# Predictions of a model fitted to DFT for possibly hypothetical materials (not simulated directly)

- Sr2Ti3Ta2O13 (P-1), (110) surface: ML-r²SCAN ionization energy 6.66 eV
- VAlMgS$_4$ (Imma, No. 74): ML-GGA-PBEsol shear modulus 30.0 GPa
- a-Si–Al–Ti–La–O–N (26.1 at.% Si, 5.3 at.% Al, 4.2 at.% Ti, 2.3 at.% La, 42.9 at.% O and 19.3 at.% N): ML-HSE06 (remark: a learned potential made the glass) estimated gap with tail states 3.36 eV
- Ba$_8$Si$_3$Au$_9$ (I-4, No. 82): ML-r²SCAN estimated band gap 0.00 eV
- orthorhombic RuAs$_2$(001)/rhombohedral InBO$_3$(10-11) interface: ML-r²SCAN+rVV10 (remark: this method failed a lab check) work of separation 1.23 J/m²
- Hg$_2$SnTiO$_6$ (R-3, No. 148), absolute temperature 300 K: ML-r²SCAN isotopically pure lattice thermal conductivity 2.92 W/(m K)
- HfSe$_2$ (P-3m1, No. 164), (01-14) facet, from the bulk band edges: ML-r²SCAN ionization energy 5.69 eV
- SrAcMgO$_6$As (Pnma, No. 62), v$_\text{As}$ (q = 0) defect, As-rich: ML-r²SCAN defect formation energy 9.54 eV